Estimated by a model fitted to DFT

1. wurtzite AlN (P63mc), Fe on Al's site next to interstitial K: surrogate HSE06 (remark: shallow levels aren't counted) (0/-1) thermodynamic transition level above the valence band edge 5.54 eV
2. m-HfO2, defect pair of C incorporated on the O sublattice and Mo incorporated on the Hf sublattice: ML-predicted HSE06 (remark: shallow levels aren't counted) (+4/+3) thermodynamic transition level above the valence band edge 2.32 eV